Estimated by a model fitted to DFT

According to ML-HSE06, substitutional Si on the C site in the first coordination shell of a single Cl interstitial in C (space group Fd-3m) (remark: shallow levels aren't counted) has a thermodynamic 0/-1 level above the valence band of 4.19 eV.

At the surrogate r2SCAN level, Ba_Ru with a neighbouring V_Ru in Ru (space group P63/mmc) (hcp) shows a migration enthalpy of 2.76 eV.

According to ML-HSE06, interstitial Li next to interstitial O in monoclinic HfO2 (space group P21/c) (remark: shallow levels aren't counted) has a transition level for +1/-1 relative to the VBM of 2.12 eV.

According to surrogate HSE06, a vacant O site next to a V_O vacancy in monoclinic ZrO2 (space group P21/c) (remark: shallow levels aren't counted) has a distance of the +1/0 level below the conduction band of 1.09 eV.